Surrogate-model predictions

We ran ML-HSE06 on a nearest-neighbor pair of an extra, interstitial Co atom and an In_Zr substitution in monoclinic ZrO2 (remark: shallow levels aren't counted) and found that its ε(0/-1) − E_V is 4.14 eV. When a complex of Cl occupying one C site and the C-on-Si substitution at nearest-neighbour separation in 3C-SiC in F-43m is calculated with estimated HSE06 (remark: shallow levels aren't counted), the location of ε(+3/+2) above the valence band edge is 0.62 eV. We ran ML-estimated HSE06 on a nearest-neighbor pair of a Ga atom at an interstitial site and Fe replacing a Ga atom in wurtzite GaN (remark: shallow levels aren't counted) and found that its ε(+2/0) referenced to the valence band edge is 2.62 eV. When a S atom occupying a N site next to a Ni_i interstitial in wurtzite AlN is calculated with estimated HSE06 (remark: shallow levels aren't counted), the +3/+2 ionization level above the VBM is 0.61 eV. When the Cu_Ga-La_Ga pair in zinc-blende GaP is calculated with ML-HSE06 (remark: shallow levels aren't counted), the transition level above valence band (-1/-2) is 0.83 eV. We ran surrogate HSE06 on the F_O-Li_i complex in polar orthorhombic HfO2 (remark: shallow levels aren't counted) and found that its ε(-3/-4) referenced to the valence band edge is 5.99 eV. We ran surrogate HSE06 on a Cr atom at an interstitial site beside C replacing an O atom in β-Ga2O3 (remark: shallow levels aren't counted) and found that its thermodynamic +2/+1 level above the valence band is 2.6 eV. We ran ML-HSE06 on the C_i-Cu_i complex in diamond cubic Si in Fd-3m (remark: shallow levels aren't counted) and found that its 0/-1 ionization level above the VBM is 0.8 eV. We ran ML-predicted HSE06 on a single Mg atom replacing Si paired with La at a site normally held by Zr at nearest-neighbour distance in zircon, ZrSiO4 (remark: shallow levels aren't counted) and found that its thermodynamic charge transition level (-1/-3) from the valence band is 2 eV. We ran surrogate HSE06 on substitutional Zr on the Al site in the first coordination shell of Y substituting for Al in θ-Al2O3 (remark: shallow levels aren't counted) and found that its position of the 0/-1 level above the VBM is 5.64 eV. We ran ML-estimated HSE06 on Mg on Zn's site next to interstitial N in B4 ZnO (remark: shallow levels aren't counted) and found that its energy of the +2/+1 transition above the valence band top is 0.41 eV. When the Se_S-Cu_i complex in 2H-MoS2 in P63/mmc is calculated with ML-estimated HSE06 (remark: shallow levels aren't counted), the thermodynamic charge transition level (+1/0) from the valence band is 1.18 eV. We ran estimated HSE06 on a complex of In on the Be sublattice and one Cr atom in an interstitial position at nearest-neighbour separation in wurtzite BeO (remark: shallow levels aren't counted) and found that its thermodynamic charge transition level (-2/-3) from the valence band is 9.14 eV. When a nearest-neighbor pair of interstitial Ni and Ga in place of one P atom in zinc-blende InP in F-43m is calculated with estimated HSE06 (remark: shallow levels aren't counted), the ε(0/-1) referenced to the valence band edge is 1.01 eV. We ran surrogate HSE06 on a complex of substitutional F on the As site and substitutional F on the As site at nearest-neighbour separation in cubic BAs (remark: shallow levels aren't counted) and found that its +2/+1 charge-state transition energy above the VBM is 0.6 eV. When substitutional Mn on the Sr site and one As atom in place of a host O atom side by side in tetragonal SrTiO3 is calculated with ML-predicted HSE06 (remark: shallow levels aren't counted), the ε(+8/+6) − E_V is 0.69 eV. We ran ML-HSE06 on In on Mg's site next to interstitial Cl in rock-salt MgO (remark: shallow levels aren't counted) and found that its transition level above valence band (+1/0) is 3.73 eV. We ran ML-predicted HSE06 on Sc in place of one Ce atom beside substitutional Sc on the Ce sublattice in fluorite CeO2 (remark: shallow levels aren't counted) and found that its thermodynamic 0/-2 level above the valence band is 1.19 eV. When a complex of an extra Cl atom between lattice sites and the C-on-O substitution at nearest-neighbour separation in bixbyite In2O3 is calculated with surrogate HSE06 (remark: shallow levels aren't counted), the +3/+1 level relative to the VBM is 2.27 eV. When P at a C site paired with interstitial O in cubic diamond (C) is calculated with ML-estimated HSE06 (remark: shallow levels aren't counted), the thermodynamic charge transition level (+1/-1) from the valence band is 2.57 eV. We ran ML-estimated HSE06 on the Hf_Si substitutional defect adjacent to Ga occupying one N site in beta-Si3N4 in P63/m (remark: shallow levels aren't counted) and found that its location of ε(+2/+1) above the valence band edge is 1.42 eV. We ran ML-predicted HSE06 on As on Si's site next to Ca on Si's site in α-quartz SiO2 in P3221 (remark: shallow levels aren't counted) and found that its 0/-1 thermodynamic level (from VBM) is 2.26 eV. We ran ML-predicted HSE06 on the Ta_Al-C_i pair in rhombohedral LaAlO3 (remark: shallow levels aren't counted) and found that its position of the +2/+1 level above the VBM is 3.27 eV. We ran surrogate HSE06 on Be on Ti's site next to Be on Ti's site in rutile TiO2 (remark: shallow levels aren't counted) and found that its transition level above valence band (-2/-4) is 0.96 eV. When a nearest-neighbor pair of a Ge_Hf substitution and Cd replacing a Hf atom in HfSiO4 in I41/amd is calculated with ML-HSE06 (remark: shallow levels aren't counted), the transition level above valence band (-1/-2) is 1.32 eV. We ran ML-HSE06 on Ga on O's site next to S on O's site in hexagonal GeO2 (remark: shallow levels aren't counted) and found that its 0/-1 level, VBM-referenced is 3.82 eV. We ran ML-HSE06 on Sc at an In site paired with a V_Ga vacancy in crystalline InGaZnO4, with Ga and Zn ordered in rows (remark: shallow levels aren't counted) and found that its +2/+1 thermodynamic level (from VBM) is 0.12 eV. We ran estimated HSE06 on the Li-on-Ca substitution next to substitutional Si on the Ca site in alpha-CaF2 (remark: shallow levels aren't counted) and found that its transition level above valence band (+3/+2) is 0.48 eV. When Zr substituting for La next to Fe at a site normally held by La in A-La2O3 is calculated with estimated HSE06 (remark: shallow levels aren't counted), the +3/+2 level relative to the VBM is 0.28 eV. When Sn on the Cu sublattice and the B_Cu substitutional defect side by side in cuprite Cu2O is calculated with estimated HSE06 (remark: shallow levels aren't counted), the transition level above valence band (0/-1) is 1.9 eV. When a nearest-neighbor pair of zinc in place of one tungsten atom and an yttrium atom occupying a tungsten site in 2H-WS2 in P63/mmc is calculated with ML-estimated HSE06 (remark: shallow levels aren't counted), the -2/-3 thermodynamic level (from VBM) is 1.35 eV. When the Li_Sc-Ni_i complex in bixbyite Sc2O3 is calculated with ML-estimated HSE06 (remark: shallow levels aren't counted), the thermodynamic charge transition level (+1/0) from the valence band is 1.45 eV.